Within ML-DFT-r2SCAN, the interchange of one Al atom and one Nb atom in hexagonal Al₂Nb (P6₂22) (charge: 0) is found to have a formation energy of a pair of neighbouring anti-site defects of 2.29 eV. The interchange of one Ca atom and one Cr atom in monoclinic Cr₂₀Ca₅Se₁₆S₂₄ (C2/m) (charge: 0) was studied in ML-DFT-r2SCAN, where its formation energy of a pair of neighbouring anti-site defects equals 1.34 eV. The interchange of one Rh atom and one As atom in hexagonal rhodium monoarsenide (RhAs) (P6̄m2) (charge: 0) was studied in ML-DFT-r2SCAN, where its formation energy of a pair of neighbouring anti-site defects equals 3.07 eV. The interchange of one Ta atom and one Li atom in tetragonal lithium tantalate (LiTaO₃) (P4/mbm) (charge: 0) was studied in ML-r²SCAN+U, where its formation energy of a pair of neighbouring anti-site defects equals 2.11 eV. Within ML-DFT-r2SCAN, the interchange of one Mg atom and one Rh atom in tetragonal Mg₃P₃Pt₃Rh₁₆W₂ (I4̄2m) (charge: 0) is found to have a formation energy of a pair of neighbouring anti-site defects of 1.02 eV. The interchange of one Y atom and one Cs atom in orthorhombic MnYCsSe₃ (Cmcm) (charge: 0) was studied in ML-r²SCAN+rVV10, where its formation energy of a pair of neighbouring anti-site defects equals 3.47 eV. Within ML-DFT-r2SCAN, the interchange of one Cs atom and one B atom in rhombohedral CsBS₂ (R3c) (charge: 0) is found to have a formation energy of a pair of neighbouring anti-site defects of 3.36 eV. Within ML-r²SCAN+U, the interchange of one Gd atom and one W atom in orthorhombic WGd₃O₇ (P2₁2₁2₁) (charge: 0) is found to have a formation energy of a pair of neighbouring anti-site defects of 2.67 eV. The interchange of one Ga atom and one Y atom in monoclinic Ga₇YN₈ (Cm) (charge: 0) was studied in ML-DFT-r2SCAN, where its formation energy of a pair of neighbouring anti-site defects equals -0.89 eV. Within ML-DFT-r2SCAN, Zn and Zr on each other's sites in Zr3Zn3B (Fd-3m) (charge: 0) is found to have a formation energy of a pair of neighbouring anti-site defects of 2.36 eV. The interchange of one Hg atom and one Sn atom in hexagonal SnHgSr (P6₃mc) (charge: 0) was studied in ML-DFT-r2SCAN, where its formation energy of a pair of neighbouring anti-site defects equals 0.52 eV. Within ML-DFT-r2SCAN, the interchange of one Pd atom and one Sr atom in orthorhombic Sr₄Li₃Si₂IrPd₄ (Cmmm) (charge: 0) is found to have a formation energy of a pair of neighbouring anti-site defects of 2.90 eV. Within ML-r²SCAN+U, the interchange of one Ti atom and one P atom in tetragonal TiPb₃PO₇ (I4mm) (charge: 0) is found to have a formation energy of a pair of neighbouring anti-site defects of 0.79 eV. Within ML-DFT-r2SCAN, the interchange of one In atom and one Ti atom in orthorhombic Ti₂LaInN₄ (Imma) (charge: 0) is found to have a formation energy of a pair of neighbouring anti-site defects of 0.55 eV. Within ML-r²SCAN+U, the interchange of one Ca atom and one Fe atom in orthorhombic Fe₂Ca₃O₇ (Cmc2₁) (charge: 0) is found to have a formation energy of a pair of neighbouring anti-site defects of 2.52 eV. The interchange of one O atom and one Se atom in orthorhombic Cd₅Se₄O (Immm) (charge: 0) was studied in ML-DFT-r2SCAN, where its formation energy of a pair of neighbouring anti-site defects equals 0.91 eV. Within ML-DFT-r2SCAN, Ga and Sc on each other's sites in Sc3GaC (Pm-3m) (charge: 0) is found to have a formation energy of a pair of neighbouring anti-site defects of 5.87 eV. Sr and Hg on each other's sites in Ba2Sr6Ga3SnHg4 (Fm-3m) (charge: 0) was studied in ML-DFT-r2SCAN, where its formation energy of a pair of neighbouring anti-site defects equals 1.31 eV. Se and Mg on each other's sites in Mg2Zn3SeS4 (Imm2) (charge: 0) was studied in ML-r²SCAN+rVV10, where its formation energy of a pair of neighbouring anti-site defects equals 4.93 eV. Within ML-DFT-r2SCAN, Mg and Na on each other's sites in NaMg2AlS4 (I-42m) (charge: 0) is found to have a formation energy of a pair of neighbouring anti-site defects of 0.56 eV. The interchange of one Zn atom and one Y atom in tetragonal Zn₄Y (I4/m) (charge: 0) was studied in ML-DFT-r2SCAN, where its formation energy of a pair of neighbouring anti-site defects equals 2.22 eV. Within ML-DFT-r2SCAN, Zr and Ti on each other's sites in Ba8ZrTi7O24 (I4mm) (charge: 0) is found to have a formation energy of a pair of neighbouring anti-site defects of -0.06 eV. Within ML-r²SCAN+rVV10, P and S on each other's sites in CrP2S7 (P63cm) (charge: 0) is found to have a formation energy of a pair of neighbouring anti-site defects of 2.74 eV. The interchange of one Sn atom and one Mn atom in trigonal SnFe₇Mn₃C₃ (P3m1) (charge: 0) was studied in ML-DFT-r2SCAN, where its formation energy of a pair of neighbouring anti-site defects equals 1.09 eV.